| crystal | theory | remark | band offset CBM(second layer) − CBM(first layer) [eV] |
|---|---|---|---|
| CdSe/In0.125Ga0.875Sb on CdTe(001) | ML-HSE06 + SOC | this method failed a lab check | 0.24 |
| GaP/Ga0.5Al0.5As interface, coherently strained to (001)-oriented GaAs0.875P0.125 | ML-HSE06 + SOC | this method failed a lab check | 0.30 |